Estimates from a network trained on simulations for possibly hypothetical materials:

rhombohedral Hf2Pa2SiTe3 in R-3m, no. 166 was studied in ML-r2SCAN meta-GGA, where its phonon-limited resistivity at 300 K equals 58 μΩ cm.